Estimates, from a fitted model

Columns: ML-estimated band gap [eV]; ML-estimated heat of formation [eV/atom]
AsI11K3V2: 1.20 -0.88
Na9EuNbB3O13: 3.34 -2.51
Rb2PtBr4.2Cl1.8: 1.81 -1.26
Na3Nd5O10Zn: 4.37 -3.04
Al0.64Sc1.36O3: 6.27 -3.81
CrGaTe4Tl2: 0.58 -0.38
BaZnGe0.8Sn0.2Se4: 2.38 -1.11
CuH2: 2.93 0.13
Au3Br13Pd2: 1.20 -0.26
Hg4SbPO: 0.88 -0.23
BS4SnTb: 2.12 -1.14
Ga1.69Sb0.31Te0.15: 0.73 -0.11
Mg0.6Hg0.4Cl2: 4.78 -1.66
C2Ce5Cl10Rb: 2.56 -2.29
O6PScSr2: 4.91 -3.39
As2K2Se6Sn: 1.50 -0.61
HgIn2OSe3: 1.41 -0.73
Li2MnS4Si: 3.36 -1.23
TlHgBr3: 2.84 -0.74
HNi0.1Mn1.9O4: 1.42 -1.75
CsS12Se2Ta3: 1.60 -0.79
Ga0.89In0.11Se: 1.96 -0.79
Cu2EuGa2Ge2S5: 1.77 -0.81
BaGeNb2O8: 3.66 -2.77
CeCu3Se3: 0.99 -0.91
Cd0.94Pb0.06I2: 3.21 -0.67
TlZnPS4 [I-4]: 2.84 -0.59
Al0.7In0.3N: 3.69 -1.14
HgSnSrTe4: 0.98 -0.67
InBr2.95I0.05 [C2/m]: 3.43 -1.08
Cu0.32Bi1.92Sb0.08Se3: 0.67 -0.32
AsSBr: 2.40 -0.34